Task: estimate the ML-r2SCAN meta-GGA result for a (2 3 0)-oriented surface of Sc$_{4}$Zn$_{2}$GeSeS$_{9}$ (Pmn2$_{1}$).
Answer: surface formation energy 0.53 J m-2